Output of a DFT surrogate for real and hypothetical materials:

Crystal	Functional	Remark	Density ρ [g/cm^3]
a-Sb-Si-S-Ge (39 at.% Si, 12 at.% S and 6 at.% Ge, balance Sb)	ML-r²SCAN+rVV10	a learned potential made the glass	4.51
amorphous boron silicon phosphorus oxide (B0.49Si0.44P0.07O1.79)	ML-r²SCAN+rVV10	a learned potential made the glass	2.07
amorphous Ge15Te55Se23Sb7	ML-r²SCAN+rVV10	a learned potential made the glass	5.24
amorphous titanium yttrium silicon tantalum oxide (Ti0.45Y0.25Si0.23Ta0.07O1.91)	ML-r²SCAN+rVV10	a learned potential made the glass	4.28
Hf-Zr-Ni-Cu metallic glass (26 at.% Zr, 24 at.% Ni and 7 at.% Cu, balance Hf)	ML-r²SCAN	a learned potential made the glass	10.74
amorphous Al72Mg28 oxide	ML-r²SCAN+rVV10	a learned potential made the glass	3.05
a-Bi-Nb-O (cation ratio Bi:Nb = 81:19)	ML-r²SCAN+rVV10	a learned potential made the glass	7.78
a-Se-As-Ge (41 at.% As and 17 at.% Ge, balance Se)	ML-r²SCAN+rVV10	a learned potential made the glass	4.48
amorphous Al63Si33P4 oxide	ML-r²SCAN+rVV10	a learned potential made the glass	2.77
a-Hf-Zn-O (cation ratio Hf:Zn = 85:15)	ML-r²SCAN+rVV10	a learned potential made the glass	9.16
amorphous tantalum zirconium aluminum hafnium oxide (Ta0.51Zr0.33Al0.08Hf0.08O2.215)	ML-r²SCAN+rVV10	a learned potential made the glass	6.94
amorphous Al69Sr17Si14 oxide	ML-r²SCAN+rVV10	a learned potential made the glass	3.21
a-AlBON (34.9 at.% Al, 12.3 at.% B, 16.9 at.% O and 35.9 at.% N)	ML-r²SCAN+rVV10	a learned potential made the glass	2.91
amorphous germanium tantalum bismuth oxide (Ge0.57Ta0.33Bi0.1O2.115)	ML-r²SCAN+rVV10	a learned potential made the glass	5.61
amorphous germanium titanium yttrium oxide (Ge0.41Ti0.31Y0.28O1.86)	ML-r²SCAN+rVV10	a learned potential made the glass	4.49
a-Ni2B3	ML-r²SCAN	a learned potential made the glass	6.43
a-S-Te-Ge (45 at.% Te and 8 at.% Ge, balance S)	ML-r²SCAN+rVV10	a learned potential made the glass	4.20
a-Sr-P-O (cation ratio Sr:P = 94:6)	ML-r²SCAN+rVV10	a learned potential made the glass	4.40
Ni-P-Al metallic glass (10 at.% P and 4 at.% Al, balance Ni)	ML-r²SCAN	a learned potential made the glass	8.37
a-Si-Se-S (33 at.% Se and 9 at.% S, balance Si)	ML-r²SCAN+rVV10	a learned potential made the glass	2.99
a-Te-Ag-In (33 at.% Ag and 7 at.% In, balance Te)	ML-r²SCAN+rVV10	a learned potential made the glass	6.96
Fe-B-W metallic glass (15 at.% B and 6 at.% W, balance Fe)	ML-r²SCAN	a learned potential made the glass	8.46
a-GaZrON (37.9 at.% Ga, 2.9 at.% Zr, 52.7 at.% O and 6.5 at.% N)	ML-r²SCAN+rVV10	a learned potential made the glass	5.28
amorphous Si55Y45 oxide	ML-r²SCAN+rVV10	a learned potential made the glass	3.76